{"formula": "PdBa6As2", "sg": "Fmm2", "xc": "ML-r2SCAN+rVV10", "transverse sound speed [km/s]": 1.22}
{"formula": "Pb(111) on Si2N2O(010) (sinoite structure)", "xc": "ML-r2SCAN+rVV10", "remark": "this method failed a lab check", "contact angle [degrees]": 26}
{"formula": "CoMgRb2F6", "sg": "P4/mmm", "xc": "ML-r2SCAN+U shifted to the HSE06 gap", "estimated onset above band gap [eV]": 1.811}
{"formula": "MoIn2Sb6", "sg": "C222", "xc": "ML-r2SCAN meta-GGA", "permittivity at 633 nm (ε1)": 6.6}
{"formula": "Zn4PtNi3", "sg": "Pmmm", "xc": "ML-r2SCAN meta-GGA", "lead of parallel spins over the best other order [meV per magnetic atom]": 1}
{"formula": "TaBaSe3", "sg": "P6_3/mmc", "xc": "ML-r2SCAN meta-GGA", "lowest plasma frequency [eV]": 1.60}
{"formula": "Yb2TeO6", "sg": "P321", "xc": "ML-r2SCAN meta-GGA", "cohesive energy [eV/atom]": 5.19}
{"formula": "SnIrPd2", "sg": "F-43m", "xc": "ML-r2SCAN meta-GGA", "volume [Å³/atom]": 15.9}
{"formula": "Ni3Cu", "sg": "C2/m", "xc": "ML-r2SCAN meta-GGA", "interband ε2 (1 eV)": 36.6}
{"formula": "MnSnOs", "sg": "R-3m", "xc": "ML-r2SCAN meta-GGA", "formation energy with spin-orbit coupling [eV/atom]": 0.06}
{"formula": "Y5RbSe8", "sg": "C2/m", "xc": "ML-r2SCAN shifted to the HSE06 gap", "direct absorption at 589 nm [per μm]": 0.0}
{"formula": "MnO4", "sg": "P2/m", "xc": "ML-r2SCAN meta-GGA", "mean sound speed [km/s]": 3.68}